Machine-learning estimates, not calculations

wurtzite gallium mononitride, Mn-Si pair (MnGa–SiN) by ML-estimated HSE06 -> association energy (Fermi level in the middle of the gap, > 0 is attractive) 1.27 eV